Approximate values: calculated results with some random noise added.

Within the approximate HSE06 + SOC approximation, the conduction band lineup (In<sub>0.25</sub>Al<sub>0.6875</sub>Ga<sub>0.0625</sub>P measured from AlP) for AlP/In0.25Al0.6875Ga0.0625P on GaP(001) takes the value about 0.12 eV.
Turning to interstitial F at the Si<sub>0.5</sub>Ge<sub>0.5</sub>/Si(110) interface (sheet concentration of 1.19×10¹⁴ atoms/cm²) (remark: the alloy is an ordered stand-in), the approximate r2SCAN E(impurity at interface) − E(impurity in bulk Si) amounts to about -0.1 eV.
The entry for Sn in place of Ga or In at the interface of In0.25Ga0.75As on GaAs(001) (0.78×10¹⁴ per cm²) records the approximate r2SCAN segregation energy E<sub>seg</sub> from the In<sub>0.25</sub>Ga<sub>0.75</sub>As interior as about 0.11 eV.
Approximate HSE06 (+/0) charge transition level above the VBM for the (Vac<sub>O</sub>–As<sub>Si</sub>) defect complex in quartz (silica) (#154) (remark: the host may rearrange around As_Si–v_O(+1)): about 5.3 eV.
For the E(impurity at interface) − E(impurity in bulk Ge) for Sb in place of Ge at the interface of GaAs on Ge(110) (1.46×10¹⁴ per cm²), the approximate HSE06 value is -0.1 eV.
